Machine-learning estimates, not calculations

Compound, Functional, Remark, Ideal work of separation (W_sep) [J/m²]
Fm3̄m Au(100)/P2₁/m MoTe₂(001) interface, ML-estimated r2SCAN+rVV10, -, 1.03
R3m KNO₃(112̄0)/Pnnm RuAs₂(010) interface, ML-estimated r2SCAN+rVV10, -, 0.65
I4/m Nb₅Te₄(110)/P6₃/mmc Tb(0001) interface, ML-estimated r2SCAN+rVV10, -, 1.83
P6̄2m TaN(101̄0)/Pm3̄m ScAl₃(111) interface, ML-estimated r2SCAN+rVV10, -, 4.21
R3̄ Ba₂BiSbO₆(011̄2)/I4̄2d AgGaSe₂(101) interface, ML-estimated r2SCAN+rVV10, -, 0.86
R3̄m NaHF₂(112̄0)/P3̄m1 BaMg₂As₂(0001) interface, ML-estimated r2SCAN+rVV10, -, 0.67
Pm3̄m KMgF₃(100)/P3̄m1 MgO₂H₂(0001) interface, ML-estimated r2SCAN+rVV10, -, 0.38
P2₁/m MoTe₂(001)/P6₃/mmc Ti₂GaC(0001) interface, ML-estimated r2SCAN+rVV10, -, 2.35
Cmcm SrSn(010)/I4̄2d CuBS₂(103) interface, ML-estimated r2SCAN+rVV10, this method failed a lab check: work of separation, 1.03
P4/mmm PdHg(101) on C2/m Nb6C5(11-1), ML-estimated r2SCAN+rVV10, -, 2.64
Pnma Ru₂Si(010)/Pbcn MgTe₂O₅(001) interface, ML-estimated r2SCAN+rVV10, this method failed a lab check: work of separation, 1
Pnma Ir2Si(100) on P6/mmm SrPd5(0001), ML-estimated r2SCAN+rVV10, -, 3.74
Pnma GdScO₃(001)/R3̄ CaSnF₆(011̄2) interface, ML-estimated r2SCAN+rVV10, -, 1.54
F4̄3m AlP(110)/Pnma La₂TiO₅(100) interface, ML-estimated r2SCAN+rVV10, -, 2.28
I4/mmm In(110) on R-3m LaCuO2(11-20), ML-estimated r2SCAN+rVV10, this method failed a lab check: work of separation, 0.74
Fm3̄m GeTe(100)/Fm3̄m PrN(100) interface, ML-estimated r2SCAN+rVV10, -, 0.74